TlBaTaSe4 [P2_1/m]; ML-r²SCAN; high-frequency dielectric constant 5.75